These calculated values have been blurred a little, so none is exact

{"formula": "m-HfO₂", "case": "Si_Hf-Nb_Hf complex", "xc": "approximate HSE06", "transition level above valence band (-1/-2) [eV]": 4.69}